Machine-learning estimates, not calculations

{"compound": "Mo2N(100) [I41/amd] on top of InTe(111) [Fm-3m]", "method": "estimated r2SCAN+rVV10", "work of separation [J/m²]": 1.6}